Output of a DFT surrogate for possibly hypothetical materials.

compound, symmetry, theory, highest plasma frequency ω_p in any direction [eV]
ZrTaTe4, C2/m, ML-r2SCAN+rVV10, 4.5
NdRh3Si2, Imma, ML-r2SCAN meta-GGA, 3.7
MgPt₂Zn₂, C2/m, ML-r2SCAN meta-GGA, 7.2
Ba₆AsP₂, C2/m, ML-r2SCAN+rVV10, 1.3
CeNd₃Dy₄H₂, Pmm2, ML-r2SCAN meta-GGA, 2.4
AlPd5Ge4, C2/m, ML-r2SCAN meta-GGA, 5.4
CaPd₃P₂, C2/m, ML-r2SCAN meta-GGA, 3.5
MoPdPt₆, P4/mmm, ML-r2SCAN meta-GGA, 4.7
Sr2AgZn4Ga3, P-4m2, ML-r2SCAN meta-GGA, 5.4
Zr₂Sc₄Al₁₈Co₁₈Cu₂Pd, R32, ML-r2SCAN meta-GGA, 2.3
Y₈Pb₅Bi, I4̄, ML-r2SCAN meta-GGA, 1.2
Sr₂Pd₃PtSn₄, P4̄m2, ML-r2SCAN meta-GGA, 5.5
CoRu₃Ir₁₂, P4/mmm, ML-r2SCAN meta-GGA, 6.2
Ca₈Pd₂Zn, Cm, ML-r2SCAN meta-GGA, 2.7
Pt2LaBi5, I4/mmm, ML-r2SCAN+rVV10, 4.8
Ag₂CrSi, I4/mmm, ML-r2SCAN meta-GGA, 4.3
Ni₃O₄, R3̄m, ML-r2SCAN+rVV10, 3.0
Mo₄Ni₃, R3̄, ML-r2SCAN meta-GGA, 3.5
Ca2ScGe3, P63/mmc, ML-r2SCAN meta-GGA, 3.1
ZnGa₄SiAgMo₉, Cm, ML-r2SCAN meta-GGA, 3.8
MgZn₁₄Au, Amm2, ML-r2SCAN meta-GGA, 7.8
ZnTe₁₀Rh₁₀, Pmmn, ML-r2SCAN meta-GGA, 3.2
La₃ScSn₂C, Immm, ML-r2SCAN meta-GGA, 1.1
LaNi₂Si₂, P2₁/m, ML-r2SCAN meta-GGA, 4.6
SrPt₂FeAl, I4̄m2, ML-r2SCAN meta-GGA, 3.4
SbY₄Se₅, Immm, ML-r2SCAN meta-GGA, 4.4
SrCa₃Zn₄, Pmm2, ML-r2SCAN meta-GGA, 5.4
Fr3Fe2Cl8, C2/m, ML-r2SCAN+U+rVV10, 0.5
Sc₁₆TiNb₃Ni₅Ir₁₅, P4/mmm, ML-r2SCAN meta-GGA, 3.6
K₂Ga₃P, Pmm2, ML-r2SCAN meta-GGA, 2.9
CaSc₂Ga₉, P4/mmm, ML-r2SCAN meta-GGA, 6.4
Sr₂InBi₅, I4mm, ML-r2SCAN+rVV10, 5.5